Estimates, from a fitted model

For each compound: ML-estimated highest Γ-point phonon frequency [cm⁻¹]; ML-estimated melting point [kelvin]; ML-estimated Debye temperature [K]; ML-estimated thermal expansion coefficient [10⁻⁶ K⁻¹]; ML-estimated formation enthalpy [eV/atom]
BaMgAsH | 820 1301 295 15.6 -0.89
V4ZnNiO12 | 960 1272 436 7.9 -2.17
Ca2CdMoO6 | 780 1829 442 11.8 -2.51
Sr2MgSO6 | 980 1712 543 13.3 -2.77
ScTlGa2AsF15 | 730 777 268 19.8 -2.89
CuH4Ba2(FO2)2 | 2800 910 303 15.9 -2.11
In2Ga3Sb5 | 220 838 236 6.2 -0.18
Ge0.91Au0.09 | 230 677 268 15.3 0.04
Sr2Fe0.74Ni0.125Co0.125Te0.9O6 | 760 1773 428 10.0 -2.34
Cd2CoWO6 | 790 1629 360 10.5 -1.71
TiFeBiSnO6 | 710 1459 405 7.5 -2.04
Dy2ReO5 | 780 2227 406 7.9 -3.12
Fe0.33V0.85Cr0.15Se2 | 320 1278 259 12.9 -0.77
Sc6Pd | 240 1512 320 11.8 -0.33
Ba2Cu(ClO)2 | 480 1334 263 19.3 -2.42
Ca2CoMoO6 | 780 1782 495 12.3 -2.52